A fitted model's guesses for materials that may not exist (not simulated directly).

With ML-DFT (r2SCAN), we obtain for a (011)-oriented surface of Gd3VO7 [Cmcm, no. 63] (from the bulk band edges) an ionization potential of 6.2 eV.